Machine-learning estimates, not calculations

formula & space group & system & functional & result \\
\hline
c-BAs & - & Ag-on-B substitution paired with Ti on the B sublattice at nearest-neighbour distance & ML-HSE06 & stabilization energy of the pair in Ag_B(-1) + Ti_B(0) → Ag_B–Ti_B(-1) 0.85 eV \\
alpha-Al2O3 & R-3c & single Br atom replacing O as a nearest neighbour of the O_i defect & ML-estimated HSE06 & binding energy associated with Br_O(-1) + O_i(-2) → Br_O–O_i(-3) 0.38 eV \\
HfO2 & Pca21 & P substituting for O and a single Mo atom replacing Hf side by side & ML-predicted HSE06 & energy lowering upon pairing, Mo_Hf(+2) + P_O(-1) → Mo_Hf–P_O(+1) 1.86 eV \\
wurtzite GaN & - & Zr on Ga's site next to interstitial N & ML-predicted HSE06 & binding energy (attraction positive) for Zr_Ga(+1) + N_i(-1) → Zr_Ga–N_i(0) 1.51 eV \\
hexagonal La2O3 & P-3m1 & N on O's site next to interstitial Cu & estimated HSE06 & binding energy (positive if they attract) (N_O(+4) + Cu_i(+2) → N_O–Cu_i(+6)) -0.78 eV \\
hafnon (HfSiO4) & - & one Cl atom in an interstitial position in the first coordination shell of substitutional S on the O site & ML-estimated HSE06 & binding energy (positive if they attract) (Fermi level at the valence band's top) -0.8 eV \\
monoclinic ZrO2 & P21/c & Mg at a Zr site paired with W on the Zr site & ML-predicted HSE06 & complex binding energy, Mg_Zr(-2) + W_Zr(+2) → Mg_Zr–W_Zr(0) 1.09 eV \\
alpha-quartz GeO2 & P3121 & nearest-neighbor pair of a beryllium interstitial and yttrium in place of one germanium atom & surrogate HSE06 & binding energy at E_F = the host's own trapped hole's level -0.55 eV \\
zincite (ZnO) & - & F_i-Li_i pair & ML-predicted HSE06 & energy gain upon F_i(0) + Li_i(+1) → F_i–Li_i(+1) 0.39 eV \\
monoclinic Ga2O3 & - & Se_O substitution paired with a Be atom at an interstitial site & ML-predicted HSE06 & neutral-state association energy 0.19 eV \\
InGaZnO4 & P2/m & first-neighbour pair formed by Al at a site normally held by Ga and a single K interstitial, an ordered alloy & ML-predicted HSE06 & neutral binding energy 0.07 eV \\
bulk 2H-MoS2 & - & Be_Mo-N_S complex & ML-HSE06 & neutral complex dissociation energy 0.38 eV \\
silicon & - & interstitial chlorine next to an extra, interstitial nickel atom & ML-estimated HSE06 & binding energy associated with Cl_i(+1) + Ni_i(0) → Cl_i–Ni_i(+1) 0.27 eV \\
Hf0.5Zr0.5O2 in hafnia's polar orthorhombic form, with Hf and Zr in alternate (001) planes & - & Si substituting for O with Sc at a site normally held by Hf as its nearest neighbour & ML-HSE06 & neutral binding energy 2.83 eV \\
bulk 2H-WSe2 & - & Mg_W-V_Se complex & surrogate HSE06 & binding energy (positive if they attract) (between neutral defects) 1.43 eV \\
4H-SiC & P63mc & Si occupying one C site adjacent to the Mo_Si substitutional defect & ML-predicted HSE06 & binding energy of the complex formed via Mo_Si(0) + Si_C(0) → Mo_Si–Si_C(0) 0.75 eV \\
zinc-blende InP & F-43m & complex of an As_In substitution and P at an In site & estimated HSE06 & complex binding energy for total charge 0 0.57 eV \\
zinc-blende GaAs & - & Ti-on-Ga substitution with Zn at a site normally held by Ga as its nearest neighbour & ML-estimated HSE06 & energy lowering upon pairing, Ti_Ga(+1) + Zn_Ga(-1) → Ti_Ga–Zn_Ga(0) 0.33 eV \\
wurtzite AlN & - & S on N's site next to Si on N's site & ML-HSE06 & complex binding energy with E_F at the conduction band's bottom 0.26 eV \\
cubic BN & - & complex of calcium at the boron position and a vanadium interstitial & ML-predicted HSE06 & binding energy E$_b$ for neutral defects (> 0 is attractive) 5.24 eV \\
bromellite (BeO) & - & Te substituting for O as a nearest neighbour of the Be monovacancy & estimated HSE06 & complex binding energy with E_F at the conduction band's bottom 0.47 eV \\
β-Si3N4 & - & Se on N's site next to a vacancy of Si & estimated HSE06 & binding energy associated with Se_N(+1) + v_Si(-2) → Se_N–v_Si(-1) 4.24 eV \\
low quartz (SiO$_2$) & - & complex formed by a N dopant on an O site and the vanadium interstitial & surrogate DFT-HSE06 & E$_b$ (energy cost of separating the pair) for $\mathrm{N_{O}}^{0}$ + $\mathrm{vanadium_{i}}^{+2}$ → ($\mathrm{N_{O}}$-$\mathrm{vanadium_{i}}$)$^{+2}$ 1.2 eV \\
cubic ZnTe & - & interstitial Li and substitutional Sn on the Zn site side by side & surrogate HSE06 & pair binding energy for a Fermi level at the conduction band's bottom 0.23 eV \\
zinc-blende AlAs & - & 1NN complex of a single Br atom replacing As with one Li atom in an interstitial position & ML-predicted HSE06 & association energy for Br_As(0) + Li_i(+1) + 2 e⁻ → Br_As–Li_i(-1) 0.36 eV \\
rock-salt MgO & - & substitutional S on the O sublattice paired with interstitial F & surrogate HSE06 & binding energy for S_O(0) + F_i(+1) → S_O–F_i(+1) 2.19 eV \\
rutile SnO2 & - & Ni_Sn-Zn_Sn pair & ML-HSE06 & association energy for Ni_Sn(0) + Zn_Sn(-2) → Ni_Sn–Zn_Sn(-2) 0.52 eV \\
diamond-cubic Ge & Fd-3m & complex of S replacing a Ge atom and an extra, interstitial Ni atom & ML-predicted HSE06 & binding energy of the complex formed via S_Ge(0) + Ni_i(0) → S_Ge–Ni_i(0) 0.46 eV \\
bixbyite Sc2O3 & - & Zr at a site normally held by Sc and the Ga_O substitutional defect side by side & ML-estimated HSE06 & neutral complex dissociation energy 2.65 eV \\
zinc-blende SiGe & F-43m & Au_Si-Ga_Si complex, an ordered alloy & estimated HSE06 & binding energy in the neutral charge state 0.19 eV \\
cuprite Cu2O & - & Zn_Cu-Ni_i pair & ML-HSE06 & association energy for Zn_Cu(0) + Ni_i(0) → Zn_Cu–Ni_i(0) 0.35 eV \\